| crystal | theory | interface energy [J/m²] |
|---|---|---|
| TaSi<sub>2</sub>/InAlP<sub>2</sub>(110) | ML-DFT-r2SCAN | 1.57 |